Note: every value here is a machine-learned estimate of the named method's result; none was calculated or measured. Some random noise has been added.

For the CoAl(110)/TiO₂(101) (rutile structure) junction incorporating a sheet density of 9.0e14 B atoms per cm² (remark: this method failed a lab check: a work of adhesion's change between two substrates), the ML-predicted r2SCAN+rVV10 relaxed adhesion energy (work per area to split the interface, minimized over which surface keeps the impurity) is 1.9 J/m^2.
Turning to Nb(110) on TiAl-ended Ti₃AlC(111) (antiperovskite structure) with 12.8 Cr atoms per square nanometre trapped beneath the film (remark: not checked against measurements), the ML-predicted r2SCAN meta-GGA interfacial work of separation (both surfaces relaxed, impurity retained by the one that binds it more strongly) amounts to 4.44 J/m^2.
The short answer is that the ML-predicted r2SCAN+rVV10 relaxed work of separation (impurity left on the energetically preferred surface) for Ti-ended TiB₂(0001) (aluminium diboride structure) coated with Be(0001), with 4.7e14 N atoms per square centimetre at the boundary (remark: this method has passed no lab check, and failed one on pairs that react) is 3.90 J/m^2.
Modelling an interface holding 11.3 C atoms per square nanometre between RuAl(110) and WC-ended W₂C(110) (ζ-Fe2N structure) (remark: this method has passed no lab check, and failed one on pairs that react) with ML-predicted r2SCAN+rVV10, one finds that the work of separation (relaxed separated slabs minus the joined interface, per unit area, with the impurity on its preferred side) is 3.7 J/m^2.
Using ML-predicted r2SCAN meta-GGA, we find that the relaxed work of separation (cost per unit area of detaching the film, with the impurity on the more favourable face) for Cu(001) deposited over an amount of Ti equivalent to 0.15 ML on MgF₂(110) (rutile structure) (remark: not checked against measurements) is 0.70 J/m^2.
Evaluating the interfacial work of separation (both surfaces relaxed, impurity retained by the one that binds it more strongly) for the Cd(0001)/B-ended NbB₂(0001) (aluminium diboride structure) interface with a sheet density of 8.6e14 H atoms per cm² (remark: this method has passed no lab check, and failed one on pairs that react) with ML-predicted r2SCAN+rVV10 gives 0.6 J/m^2.
The table lists the ML-predicted r2SCAN+rVV10 relaxed separation work for TiAl(101) deposited over 4.8e14 Ti atoms per square centimetre on HfO₂(110) (polar orthorhombic hafnia structure) (remark: this method failed a lab check: a work of adhesion's change between two substrates) as 2.6 J/m^2.
ML-predicted r2SCAN meta-GGA | In(101) deposited over C at 6.0 atoms per nm² on B-ended Mo₂B(001) (CuAl2 structure) (remark: not checked against measurements) | interfacial work of separation (both surfaces relaxed, impurity retained by the one that binds it more strongly) | 1.11 J/m^2
Estimated work of separation after relaxation for the TiAl(101)/ZrO₂(210) (polar orthorhombic hafnia structure) interface with O at 4.3 atoms per nm² (remark: this method failed a lab check: a work of adhesion's change between two substrates) (ML-predicted r2SCAN+rVV10): about 1.50 J/m^2.
This section concerns a film of CuAu(101) on HfO₂(101) (tetragonal zirconia structure) with an amount of Cl equivalent to 2/3 ML at the interface (remark: this method failed a lab check: a work of adhesion's change between two substrates), whose impurity-modified work of separation in ML-predicted r2SCAN+rVV10 is 0.7 J/m^2.
We consider an interface holding C impurities at 4.9e14 cm⁻² between RuAl(110) and NbB(111) (CrB structure) (remark: this method has passed no lab check, and failed one on pairs that react), for which the ML-predicted r2SCAN+rVV10 relaxed separation work is 4.00 J/m^2.
